Approximate values: calculated results with some random noise added.

As for silicon contacted by amorphous Ti0.50Si0.50 (wide sample 5) with C in place of Si at site 1 of plane 4 (4 neighboring Si atoms), the segregation energy from the bulk with approximate HSE06 + spin-orbit coupling comes out at about -0.5 eV.
For Si-site Ga at the junction of amorphous Co0.50Si0.50 with Si (sample no. 1, layer 1, site no. 2, local environment: 3 Co, 4 Si), we find the approximate r²SCAN (VASP, relaxed, k points: 4) segregation energy from the bulk to be -0.43 eV.
When Si-site Ga at the junction of amorphous Ti0.50Si0.50 with Si (sample no. 14, layer 2, site no. 3, local environment: 2 Ti, 4 Si) is treated with approximate HSE06 + spin-orbit coupling, the segregation energy from the bulk is -1.5 eV.
Within approximate r²SCAN (Ansatz, unrelaxed, k points: 4), the segregation energy from the bulk for the P-doped a-Co0.50Si0.50/Si contact (sample 1, dopant on Si site 1 in plane 5, with 4 Si neighbors) comes to -0.65 eV.
Here the segregation energy from the bulk for S_Ge at the a-Ti0.50(Si,Ge)0.50/Si0.5Ge0.5 contact (plane 2, site 4, 2 Ge + 2 Si neighbours, wide sample 1) is given by approximate r²SCAN (VASP, relaxed) as about -1.95 eV.
Approximate r²SCAN (VASP, relaxed, k points: 6) puts the segregation energy from the bulk for the P-doped a-Ti0.50Si0.50/Si contact (sample 17, dopant on Si site 1 in plane 5, with 4 Si neighbors) at -0.56 eV.
For the Se_Ge substitutional defect with 3 Ti, 2 Ge and 1 Si nearest neighbors at site 3 in plane 1 of Si0.5Ge0.5/a-Ti0.50(Si,Ge)0.50 interface sample 2, we find the approximate r²SCAN (VASP, relaxed) segregation energy from the bulk to be -1.67 eV.
Note on substitutional As on Si site 1 (1 Ge and 3 Si neighbors) in layer 2 of the a-Ti0.50(Si,Ge)0.50/Si0.5Ge0.5 interface (sample 1): segregation energy from the bulk with approximate r²SCAN (VASP, relaxed) is -0.4 eV.
Our approximate r²SCAN (VASP, relaxed) estimate of the segregation energy from the bulk for substitutional As on Si site 11, coordinated by 4 Ti and 3 Si, on the film side of the interface between Si and amorphous Ti0.50Si0.50 (wide sample 5) is about -0.32 eV.
Checked the approximate HSE06 (VASP, unrelaxed) segregation energy from the bulk for Ga substituting for Ge in plane 3 (site 3, 2 Ge and 2 Si neighbors) at the a-Ti0.50(Si,Ge)0.50/Si0.5Ge0.5 interface, sample 10 and got -0.63 eV.
In approximate HSE06 (VASP, unrelaxed, k points: 2), the segregation energy from the bulk associated with Si-site B at the junction of amorphous Co0.50Si0.50 with Si (sample no. 4, layer 1, site no. 3, local environment: 3 Co, 2 Si) is -0.76 eV.
Approximate r²SCAN (VASP, unrelaxed, k points: 2) predicts the segregation energy from the bulk for the B-doped a-Ti0.50Si0.50/Si contact (sample 10, dopant on Si site 2 in plane 5, with 4 Si neighbors) to be about -0.41 eV.
Approximate r²SCAN (VASP, relaxed, spin orbit: False) segregation energy from the bulk for In for Si in the film (site 8, with 8 Ti and 1 Si as neighbours) at a contact of amorphous Ti0.62Si0.38 on Si, sample 2: about 0.03 eV.
The segregation energy from the bulk obtained with approximate r²SCAN (VASP, relaxed, spin orbit: False) for In for Si in plane 5 (site 1, with 1 Ge and 3 Si as neighbours) at a contact of amorphous Ni0.50(Si,Ge)0.50 on Si0.5Ge0.5, sample 4 is -0.05 eV.
With exchange and correlation described by approximate HSE06 + spin-orbit coupling, the segregation energy from the bulk for As for Si in plane 5 (site 1, with 1 Ge and 3 Si as neighbours) at a contact of amorphous Ti0.33(Si,Ge)0.67 on Si0.5Ge0.5, sample 4 is about -0.1 eV.
With approximate r²SCAN (Ansatz, on VASP's structure), the segregation energy from the bulk for Si-site Sb at the junction of amorphous Co0.50Si0.50 with Si (sample no. 1, layer 2, site no. 2, local environment: 1 Co, 4 Si) is -0.60 eV.
